All values below are estimates from a machine-learned model of what the named method would give, not calculations or measurements. Some random noise has been added.

ML-estimated r2SCAN predicts the segregation energy (dopant energy at the best interface site minus that inside the semiconductor) for a single Nb interstitial at the buried interface of Be-covered Si(110) (remark: an idealized interface) to be about -2.5 eV.
Note that the ML-estimated r2SCAN bulk-to-interface transfer energy (dopant energy at the best interface site minus that in the semiconductor) for an interstitial Nb atom at the boundary between Si(111) and a film of ScSi (remark: an idealized interface) is -1.9 eV.
Within the ML-estimated r2SCAN approximation, the dopant segregation energy for an interface between VCoSi and Si(111) containing an interstitial Mo atom (remark: an idealized interface) takes the value -2.3 eV.
For Se on a host lattice site located at the SiGe(100)/Ti2Pd (relaxed from COD 1522585) boundary (remark: an idealized interface), the interfacial segregation energy (energy at the preferred interface site, taking the semiconductor interior as zero) expected from ML-estimated r2SCAN is -3.0 eV.
Note that the ML-estimated r2SCAN bulk-to-interface transfer energy (dopant energy at the best interface site minus that in the semiconductor) for an interface between MnSi (FeSi type) and SiGe(100) containing Mo at an interstitial site (remark: an idealized interface) is -2.2 eV.
ML-estimated r2SCAN puts the bulk-to-interface transfer energy (dopant energy at the best interface site minus that in the semiconductor) for an interstitial Cl atom sitting between the NiGe film and the Si(100) surface (remark: an idealized interface) at -1.33 eV.
ML-estimated r2SCAN segregation energy per dopant atom for substitutional Be on the Ge site at the junction of Nb3Au2 (relaxed from COD 1510447) and Ge(100) (remark: an idealized interface): about -1.1 eV.
In this work, the bulk-to-interface segregation energy for interstitial F at the plane of contact between Mo8P5 and Ge(100) (remark: an idealized interface) at the ML-estimated r2SCAN level is about -0.80 eV.
Evaluating the bulk-to-interface transfer energy (dopant energy at the best interface site minus that in the semiconductor) for a substitutional P atom at the interface that SiGe(100) forms with ErSi (remark: an idealized interface) with ML-estimated r2SCAN gives -2.7 eV.
The predicted segregation energy (dopant energy at the best interface site minus that inside the semiconductor) for the Zn interstitial at the boundary between SiGe(110) and a film of TaC (rock salt) (remark: an idealized interface), using ML-estimated r2SCAN, is -3.02 eV.
We consider one As atom in place of a host Si atom in the interfacial region of ScNi/Si(100) (remark: an idealized interface), for which the ML-estimated r2SCAN interfacial segregation energy (energy at the preferred interface site, taking the semiconductor interior as zero) is about -1.48 eV.
ML-estimated r2SCAN predicts the bulk-to-interface segregation energy for Si on the Ge sublattice where CuAl2 (relaxed from COD 9012196) meets Ge(110) (remark: an idealized interface) to be 0.0 eV.
ML-estimated r2SCAN segregation energy per dopant atom for the Er5Si3/Si(100) interface with one Ru atom in an interstitial position (remark: an idealized interface): about -2.6 eV.
The ML-estimated r2SCAN number for the segregation energy per atom (most stable interface position minus a position inside the semiconductor) of a substitutional B atom at the junction of Rh and SiGe(100) (remark: an idealized interface) is -0.43 eV.
